Estimates, from a fitted model

The ML-estimated formation enthalpy of In1.089Al0.121Te2, for what it's worth, is -0.51 eV per atom.

The ML-estimated Debye temperature Θ_D of SeTe2Pd, for what it's worth, is 198 kelvins.

The ML-estimated band-gap energy of NiIn0.91Ga0.09O2, for what it's worth, is 1.87 electron-volts.

The ML-estimated band-gap energy of TlRbSe2, for what it's worth, is 1.99 electron-volts.